According to ML-DFT (r2SCAN), LaNi2Sb2 (P4/nmm) has a predicted bandgap of 0.00 eV.
At the ML-DFT (r2SCAN) level, Sc$_{3}$Ta$_{2}$Ir (Cmmm) shows a predicted bandgap of 0.00 eV.